Estimates for ideal, clean interfaces

ML-predicted r2SCAN+rVV10 gives P6/mmm YB2(10-11) on Cmcm BaPd(010) an interface separation energy of 1.06 J/m2.
ML-predicted r2SCAN+rVV10 predicts that I4/mmm MoSi2(101) deposited on P63mc MgTe(10-10) (remark: this method failed a lab check: work of separation) has an interface separation energy of 0.81 J/m2.
ML-predicted r2SCAN+rVV10 predicts that Fm-3m Pd(111) deposited on Pm-3m Ti3InN(111) has an interface separation energy of 4.9 J/m2.
ML-predicted r2SCAN+rVV10 predicts that F-43m InAs(110) on Fm-3m KI(110) has an interface separation energy of 0.24 J/m2.